Rough figures, taken from calculations and perturbed at random.

Evaluating the segregation energy from bulk Si for an interfacial B_Ge or B_Si defect in the Ge/Si(001) heterostructure (2D concentration of 0.84×10¹⁴ atoms per cm²) with approximate DFT (r2SCAN) gives -0.27 eV.
For interstitial Li at the Ge/Si(110) interface (2D concentration of 1.59×10¹⁴ atoms per cm²), the approximate hybrid DFT (HSE06) segregation energy from bulk Si is -0.1 eV.
The approximate DFT (r2SCAN) number for the interfacial segregation energy relative to bulk In<sub>0.5</sub>Al<sub>0.5</sub>P of As_P at the In<sub>0.5</sub>Al<sub>0.5</sub>P/In<sub>0.5</sub>Ga<sub>0.5</sub>P(001) interface (2D concentration of 1.55×10¹⁴ atoms per cm²) is -0.1 eV.
Based on approximate hybrid DFT (HSE06), the segregation energy from bulk Si for the Si<sub>0.5</sub>Ge<sub>0.5</sub>/Si(111) heterojunction with Zn on an interfacial Ge or Si site (2D concentration of 1.95×10¹⁴ atoms per cm²) (remark: the alloy is an ordered stand-in) is estimated at about -0.51 eV.
The interfacial segregation energy relative to bulk In<sub>0.5</sub>Ga<sub>0.5</sub>As obtained with approximate DFT (r2SCAN) for Si in place of Ga or In at the interface of In0.5Ga0.5As on InP(001) (1.43×10¹⁴ per cm²) (remark: another sort of site lies lower) is about 0.0 eV.
Approximate hybrid DFT (HSE06) puts the interfacial segregation energy relative to bulk Si<sub>0.75</sub>Ge<sub>0.25</sub> for Sn in place of Ge or Si at the interface of Si0.75Ge0.25 on Si(110) (1.19×10¹⁴ per cm²) (remark: the alloy is an ordered stand-in) at -0.04 eV.
We consider Cl as an interstitial at the interface of Si0.5Ge0.5 on Si(110) (1.19×10¹⁴ per cm²) (remark: the alloy is an ordered stand-in), for which the approximate hybrid DFT (HSE06) interfacial segregation energy relative to bulk Si<sub>0.5</sub>Ge<sub>0.5</sub> is 0.0 eV.
